Estimated by a model fitted to DFT

At the surrogate HSE06 level, Ba on Hf's site next to interstitial O in baddeleyite-type HfO2 shows a binding energy (positive if they attract) (Fermi level at the conduction band's bottom) of 0.04 eV.
According to ML-predicted HSE06, a vacancy on the Zr sublattice paired with one Mn atom in an interstitial position at nearest-neighbour distance in HfZrO4 [Pc] (an ordered alloy) has a binding energy (positive if they attract) (between neutral defects) of 8.48 eV.
At the estimated HSE06 level, vanadium at an interstitial site complexed with a Sb substitutional in alpha-Ge shows a binding energy (positive if they attract) (Sb_Ge(+1) + vanadium_i(0) + e⁻ → Sb_Ge–vanadium_i(0)) of 0.28 eV.
According to surrogate HSE06, a single S atom replacing N directly beside Ti on the Ga sublattice in α-GaN has an energy released by the reaction S_N(+1) + Ti_Ga(0) → S_N–Ti_Ga(+1) of 0.29 eV.